Surrogate-model predictions

With estimated r²SCAN+rVV10, we obtain for Pd4Se (001) grown on ZrS3 (001) (remark: this method failed a lab check: work of separation) a work of separation of 1.19 J m-2. Calculations on a film of Re (0001) on fluorite-structured ThO2 (110) with estimated r²SCAN+rVV10 (remark: this method failed a lab check: a work of adhesion's change between two substrates) yield a work of separation of 1.29 J m-2. With estimated r²SCAN+rVV10, we obtain for P63/mmc Os(10-10) on I4/mmm SrGa4(112) a work of separation of 3.32 J m-2. With estimated r²SCAN+rVV10, we obtain for AlSb (110) grown on Cs2GeF6 (110) a work of separation of 0.46 J m-2. With estimated r²SCAN+rVV10, we obtain for Ti (0001) grown on Nd2O2Se (0001) (remark: this method failed a lab check: work of separation) a work of separation of 2.3 J m-2. Calculations on rhombohedral InSe (0001) grown on CaO2H2 (0001) with estimated r²SCAN+rVV10 yield a work of separation of 0.21 J m-2. Calculations on Ru4Si3 (001) grown on PaAs2 (001) with estimated r²SCAN+rVV10 yield a work of separation of 2.35 J m-2. Calculations on Pd4Se (001) grown on Rb2SnCl6 (100) with estimated r²SCAN+rVV10 (remark: this method failed a lab check: work of separation) yield a work of separation of 0.47 J m-2. Calculations on R-3c Ti2O3(0001) on Cmce Ga(100) with estimated r²SCAN+rVV10 yield a work of separation of 1.77 J m-2. With estimated r²SCAN+rVV10, we obtain for PrB6 (111) grown on Sr3V2O8 (0001) (remark: this method failed a lab check: work of separation) a work of separation of 0.86 J m-2. With estimated r²SCAN+rVV10, we obtain for Pm-3m LaSn3(100) on P-6m2 MoP(10-10) a work of separation of 2.03 J m-2. Calculations on Ba3P2O8 (0001) grown on rhombohedral MoS2 (0001) with estimated r²SCAN+rVV10 yield a work of separation of 0.3 J m-2.